## LaTa14Si2TeRu3 (P21/c)
ML-r²SCAN results
daylight through a 10 nm film: 17.3 %

## Ba3Co12Bi4PdPt12 (Pmm2)
ML-r²SCAN results
daylight through a 10 nm film: 21.8 %